| Compound | Space group | Method | Result |
|---|---|---|---|
| Ag<sub>3</sub>ScS<sub>3</sub> | R-3 | ML-r2SCAN | clamped-ion dielectric permittivity ε(∞) 8.5 |
| Au<sub>2</sub>ZnIn<sub>2</sub>S<sub>5</sub> | Cm | ML-r2SCAN | ion-clamped dielectric constant (r²SCAN) 7.11 |
| InYF4 | Cc | ML-r2SCAN | ion-clamped dielectric constant (r²SCAN) 3.24 |
| CaBi<sub>2</sub>Ta<sub>2</sub>O<sub>9</sub> | Aea2 | ML-HSE06 | clamped-ion dielectric permittivity ε(∞) 4.78 |
| KGdN<sub>2</sub>H<sub>2</sub> | P2 | ML-r2SCAN | ion-clamped dielectric constant (r²SCAN) 4.07 |
| HfZnAsN | P4/nmm | ML-r2SCAN | ion-clamped dielectric constant (r²SCAN) 12.3 |
| Ga4SiGeO10 | I41/amd | ML-r2SCAN | clamped-ion dielectric permittivity ε(∞) 3.45 |
| LiAlTi<sub>2</sub>O<sub>6</sub> | Cm | ML-PBEsol | clamped-ion dielectric permittivity ε(∞) 4.94 |
| Sr2La2CoTe2O12 | R-3 | ML-HSE06 | clamped-ion dielectric permittivity ε(∞) 3.86 |
| KRbSe<sub>2</sub>F<sub>10</sub> | Pa-3 | ML-HSE06 | clamped-ion dielectric permittivity ε(∞) 2.13 |
| LiBaSbS<sub>3</sub> | Pbam | ML-r2SCAN and r2SCAN+rVV10 | clamped-ion dielectric permittivity ε(∞) 5.56 |
| LaNiRhO<sub>6</sub> | P312 | ML-HSE06 | clamped-ion dielectric permittivity ε(∞) 7.57 |